Surrogate-model predictions

A defect pair of As substituting for S and S on the W site in 2H-WS2 was studied in ML-HSE06 hybrid DFT, where its binding energy for (As_S–S_W)• from As_S× + S_W× + h⁺ (energy released on pairing) equals 0.67 eV.